ML-r²SCAN gives ZrNiGa2 (P4/nmm) an energy of the lowest non-ferromagnetic order relative to the ferromagnetic state of -1 meV per magnetic atom.